{"formula": "film of La3Zr on HfO2, with 2 interfacial O atoms per nm²", "xc": "ML-r2SCAN meta-GGA", "remark": "a learned potential made the glass; this method failed a lab check", "effective metal work function [eV]": 3.30}
{"formula": "film of Os3Pt on ZrO2", "xc": "ML-r2SCAN meta-GGA", "remark": "a learned potential made the glass; this method failed a lab check", "effective metal work function [eV]": 4.66}